Estimated by a model fitted to DFT

- HfO2 (Pca21), Lu on Hf's site next to Mg on Hf's site: ML-predicted HSE06 binding energy (energy cost of separating the pair) for (Lu_Hf-Mg_Hf)³⁻ formed from Lu_Hf⁻ + Mg_Hf²⁻ -0.27 eV